* YGe3 (010) [Cmcm]/Nb2O5 (001) [C2/c] stack: ML-r²SCAN+rVV10 dipole-induced potential shift at the interface -2.12 eV